Estimates for ideal, clean interfaces

Within surrogate r2SCAN+rVV10, an orthorhombic Nb2B3(010)/cubic NbC(100) junction is found to have an interface separation energy of 5.2 J m-2.

Within surrogate r2SCAN+rVV10, a cubic LuIr2(111)/rhombohedral NdAlO3(0001) junction (remark: this method failed a lab check: work of separation) is found to have an interface separation energy of 2 J m-2.

a cubic YPt3(110)/tetragonal ZrAl3(001) junction was studied in surrogate r2SCAN+rVV10, where its interface separation energy equals 4.9 J m-2.

Within surrogate r2SCAN+rVV10, La(111) on NiGe(111) (MnP structure) (remark: this method has passed no lab check, and failed one on pairs that react) is found to have a work of interfacial separation per unit area of 2.7 J m-2.

Within surrogate r2SCAN+rVV10, Pnma Cr3C(011) on P63/mmc Mg(0001) is found to have an interface separation energy of 2.8 J m-2.

Within surrogate r2SCAN+rVV10, a tetragonal Pd4S(110)/orthorhombic BiF3(100) junction (remark: this method failed a lab check: work of separation) is found to have an interface separation energy of 1 J m-2.

Within surrogate r2SCAN+rVV10, the W(110)/C(001) (diamond type) interface (remark: this method failed its lab check) is found to have a work of interfacial separation per unit area of 4.1 J m-2.

Within surrogate r2SCAN+rVV10, F-43m GaAs(100) on I4/mmm SrO2(001) is found to have an interface separation energy of 0.6 J m-2.

P6322 Ni3N(10-11) on P212121 BaSiO3(001) was studied in surrogate r2SCAN+rVV10 (remark: this method failed a lab check: work of separation), where its interface separation energy equals 1.4 J m-2.

Within surrogate r2SCAN+rVV10, a cubic FeNi3(110)/cubic PrN(100) junction (remark: this method failed a lab check: work of separation) is found to have an interface separation energy of 2.5 J m-2.

P21/m MoTe2(001) on Fm-3m PbF2(111) was studied in surrogate r2SCAN+rVV10 (remark: this method failed a lab check: work of separation), where its interface separation energy equals 0.3 J m-2.

a cubic TbHg(100)/hexagonal ZrTe(10-11) junction was studied in surrogate r2SCAN+rVV10, where its interface separation energy equals 2.5 J m-2.

Within surrogate r2SCAN+rVV10, Cmce P(010) on Pm-3m RbCaF3(110) is found to have an interface separation energy of 0.3 J m-2.

the Cu(001)/tungsten carbide-structured MoC(10−10) interface was studied in surrogate r2SCAN+rVV10 (remark: this method has passed no lab check, and failed one on pairs that react), where its work of interfacial separation per unit area equals 3.8 J m-2.

Within surrogate r2SCAN+rVV10, a hexagonal TiSe(10-10)/orthorhombic Ca3Ti2O7(100) junction (remark: this method failed a lab check: work of separation) is found to have an interface separation energy of 0.3 J m-2.

Within surrogate r2SCAN+rVV10, Fd-3m LuIr2(100) on I4/mmm Sr2TiO4(001) (remark: this method failed a lab check: work of separation) is found to have an interface separation energy of 1.7 J m-2.

an orthorhombic Sr2Si(100)/orthorhombic AlInN2(010) [wurtzite (10-10)] junction was studied in surrogate r2SCAN+rVV10, where its interface separation energy equals 1.7 J m-2.

Within surrogate r2SCAN+rVV10, the Os(0001)/Al-terminated 211 MAX-structured Ta2AlC(0001) interface (remark: this method has passed no lab check, and failed one on pairs that react) is found to have a work of interfacial separation per unit area of 4.6 J m-2.

a cubic HfRu(100)/monoclinic Pt5Se4(001) junction was studied in surrogate r2SCAN+rVV10, where its interface separation energy equals 3.4 J m-2.

Within surrogate r2SCAN+rVV10, a cubic Pd(100)/rhombohedral SrNiF6(11-20) junction (remark: this method failed a lab check: work of separation) is found to have an interface separation energy of 1.4 J m-2.

an orthorhombic HfSi(001)/tetragonal TiAl(101) junction was studied in surrogate r2SCAN+rVV10, where its interface separation energy equals 2.9 J m-2.

Within surrogate r2SCAN+rVV10, a tetragonal NbRu(110)/tetragonal K2PtCl4(201) junction (remark: this method failed a lab check: work of separation) is found to have an interface separation energy of 1.1 J m-2.

Within surrogate r2SCAN+rVV10, a cubic Ir(110)/rhombohedral NaInS2(10-11) junction (remark: this method failed a lab check: work of separation) is found to have an interface separation energy of 1.8 J m-2.

Within surrogate r2SCAN+rVV10, an orthorhombic PdGe(101)/orthorhombic Ag2BaSnSe4(010) junction (remark: this method failed a lab check: work of separation) is found to have an interface separation energy of 0.9 J m-2.